Predictions of a model fitted to DFT:

ML-r²SCAN run on La3Sc4Ni23Sn2B6 in P4/mmm finished: heat of formation = -0.4 eV per atom